These calculated values have been blurred a little, so none is exact

TiO₂ (titanium dioxide) (P4₂/mnm), Al diffusing interstitially, rutile, triply positive by approximate DFT (r2SCAN) → Em along [0 0 1] 0.56 eV
monoclinic gallium(III) oxide, N substitutional on O adjacent to a F substitutional on O by approximate hybrid DFT (HSE06) (remark: F_O–N_O(+4) may not be converged) → binding energy of the complex (F_O¹⁺ + N_O³⁺ -> (F_O-N_O)⁴⁺, isolated defects minus complex) -1.26 eV
4H-silicon carbide (P6₃mc), P substitutional on C adjacent to a Cl substitutional on C by approximate hybrid DFT (HSE06) (remark: Cl_C–P_C(+4) may not be converged) → binding energy of the complex (Fermi energy at the valence band edge, isolated defects minus complex) -1.32 eV
zinc-blende Si₀.₅Ge₀.₅, Ge vacancy adjacent to a B substitutional on Si, ordered alloy structure by approximate hybrid DFT (HSE06) (remark: B_Si–v_Ge(-1) can rearrange into a lower defect; B_Si(-1) can rearrange into a lower defect; v_Ge(0) can rearrange into a lower defect) → binding energy of the complex (B_Si¹⁻ + V_Ge⁰ -> (B_Si-V_Ge)¹⁻, isolated defects minus complex) 0.14 eV
wurtzite GaN (P63mc), Ca on Ga's site next to Cd on Ga's site by approximate hybrid DFT (HSE06) → E(1+/0) - E_VBM 0.1 eV
hexagonal boron nitride, O substitutional on N adjacent to an Al substitutional on B by approximate hybrid DFT (HSE06) → E(0/1-) - E_VBM 4.46 eV
argutite (germania), N substitutional on O adjacent to a F substitutional on O by approximate hybrid DFT (HSE06) → binding energy of the complex (F_O¹⁺ + N_O¹⁻ -> (F_O-N_O)⁰, isolated defects minus complex) 0.55 eV
monoclinic hafnia, Ta substitutional on Hf adjacent to a Sn substitutional on Hf by approximate hybrid DFT (HSE06) (remark: some electrons of Sn_Hf–Ta_Hf(-3) may be the host's own) → binding energy of the complex (Fermi energy at the conduction band edge, isolated defects minus complex) 0.17 eV
cubic diamond (carbon), lattice vacancy adjacent to a lattice vacancy by approximate hybrid DFT (HSE06) → E(2+/1+) - E_VBM -0.12 eV
cubic Y2O3 (Ia-3), F on O's site next to F on O's site by approximate hybrid DFT (HSE06) → binding energy of the complex (F_O¹⁻ + F_O¹⁻ -> (F_O-F_O)²⁻, isolated defects minus complex) -0.34 eV
wurtzite aluminum nitride, Al vacancy adjacent to a Zn substitutional on Al by approximate hybrid DFT (HSE06) (remark: Zn_Al–v_Al can rearrange into a lower defect) → E(1-/2-) - E_VBM 2.14 eV
YF₃ (yttrium fluoride) (Pnma), Zr diffusing interstitially, orthorhombic, doubly positive, unpaired electrons: 2 by approximate DFT (r2SCAN) (remark: If the spin changes on the way, to 0 unpaired electrons, the barrier in r2SCAN could be as low as 1.15 eV, or lower if opposite spins part; If the spin changes on the way, to 0 unpaired electrons, the barrier in HSE06 could be as low as 1.09 eV, or lower if opposite spins part) → Em along [0 1 0] 1.05 eV
ordered Hf₀.₅Zr₀.₅O₂ (Pc), Zr vacancy adjacent to a W substitutional on Hf, ordered alloy structure by approximate hybrid DFT (HSE06) (remark: a level of W_Hf–v_Zr may be missing) → E_CBM - E(0/2-) 3.63 eV
hexagonal La2O3 (P-3m1), vacancy of La next to a vacancy of O by approximate hybrid DFT (HSE06) → binding energy of the complex (V_La³⁻ + V_O⁰ -> (V_La-V_O)³⁻, isolated defects minus complex) -0.41 eV
BeO (P63mc), Ru migration by the interstitial mechanism, wurtzite, charge +1, unpaired electrons: 1 by approximate DFT (r2SCAN) → migration energy in the (0 0 1) plane 1.06 eV
2H-tungsten disulfide (P6₃/mmc), Mo substitutional on W adjacent to a Cl substitutional on S by approximate hybrid DFT (HSE06) → binding energy of the complex (Cl_S⁰ + Mo_W⁰ -> (Cl_S-Mo_W)⁰, isolated defects minus complex) 0.6 eV